Learned estimates of DFT results (not calculations):

According to ML-r2SCAN+rVV10, Ca2CoF6 in Fmmm has a ⟨ωph⟩ of 260 cm-1.